Estimates, from a fitted model

For each compound: ML-estimated formation enthalpy [eV atom⁻¹]; ML-estimated shear modulus [gigapascals]
La5Rh2 is -0.54, 13.3
Pd2C (Fm-3m) is 0.11, 46.5
Rb$_3$PdBr$_5$ is -1.49, 5.8
Fe2Ag3B3F18 is -2.44, 12.1
RhB$_2$ is -0.26, 119
Mg$_2$O$_3$ is -2.47, 98
C3Se4 is 0.47, 6.1
In2N is 0.04, 36.7
strontium hexafluorosilicate is -3.81, 26.9
europium orthotantalate is -3.44, 75
phosphorus trifluoride is -2.43, 3.73
hexagonal PdAs (P6$_3$/mmc) is -0.41, 32.1
LiH$_2$OF is -1.90, 22.1
CdBi3 is -0.01, 10.0
Ca$_3$Ge$_4$B$_4$O$_{17}$ is -2.63, 62
SnClI is -0.81, 9.7
ZnSn is -0.02, 18.5
scandium bromide is -1.99, 10.0
PrFO is -4.16, 58
In$_2$O$_2$(TeO$_3$) is -1.59, 41.7
KCdBr$_3$ is -1.48, 9.4
Ni$_3$N$_2$O$_8$ is -0.80, 41.7
LaNi is -0.27, 13.8
Sr2HgMoO6 is -2.32, 38.4